ML-hybrid DFT (HSE06) predicts that HfCO4 (space group I41md) has a bandgap calculated with spin–orbit coupling (SOC) of 5.8 eV. ML-DFT (r2SCAN) predicts that Sc4AlInGa2 (space group P4/mmm) has a R at λ = 450 nm of 54 %.